Estimates for ideal, clean interfaces

{"formula": "Cmce BaB2Se6(001) deposited on Fm-3m Li3Sb(110)", "xc": "ML-predicted r2SCAN+rVV10", "work of separation [J/m²]": 0.52}
{"formula": "Pm-3m ThRh3(100) on P42/mnm TaO2(110)", "xc": "ML-predicted r2SCAN+rVV10", "work of separation [J/m²]": 2.37}
{"formula": "I4/mcm Mo5Si3(110) deposited on P63/mcm Zr5Si3(10-10)", "xc": "ML-predicted r2SCAN+rVV10", "work of separation [J/m²]": 3.92}
{"formula": "P-3m1 Zr5Te6(11-20) deposited on P4/nmm TaMoN(001)", "xc": "ML-predicted r2SCAN+rVV10", "work of separation [J/m²]": 1.58}
{"formula": "Fm-3m Pt(110) deposited on Cmcm BaPd(010)", "xc": "ML-predicted r2SCAN+rVV10", "work of separation [J/m²]": 2.47}
{"formula": "film of Au(001) on Mo2N(001)", "xc": "ML-predicted r2SCAN+rVV10", "remark": "this method has passed no lab check, and failed one on pairs that react", "work of separation [J/m²]": 2.74}
{"formula": "P63/mmc Ta4AlC3(0001) deposited on Pm-3m ZrRh3(111)", "xc": "ML-predicted r2SCAN+rVV10", "work of separation [J/m²]": 5.2}
{"formula": "P42/mnm RuO2(110) deposited on Fm-3m LiH(100)", "xc": "ML-predicted r2SCAN+rVV10", "remark": "this method failed a lab check: work of separation", "work of separation [J/m²]": 1.88}
{"formula": "P6/mmm ZrB2(0001) deposited on Fd-3m YNi2(111)", "xc": "ML-predicted r2SCAN+rVV10", "work of separation [J/m²]": 4.69}
{"formula": "Pm-3n W(110) deposited on Pm-3m ZrIr3(111)", "xc": "ML-predicted r2SCAN+rVV10", "work of separation [J/m²]": 5.36}
{"formula": "Pm-3m TiIr3(100) deposited on P63/mmc MnAs(10-10)", "xc": "ML-predicted r2SCAN+rVV10", "work of separation [J/m²]": 3.37}
{"formula": "Pnma TiB(210) deposited on R-3 CaSnO3(0001)", "xc": "ML-predicted r2SCAN+rVV10", "remark": "this method failed a lab check: work of separation", "work of separation [J/m²]": 0.92}